{"formula": "RbNaNbCl6", "sg": "P-31c", "xc": "ML-r²SCAN+rVV10", "hole effective mass along c [mₑ]": 23.0}
{"formula": "rhombohedral Li2CaF4", "sg": "R-3, No. 148", "xc": "ML-r²SCAN", "hole effective mass along c [mₑ]": 10.5}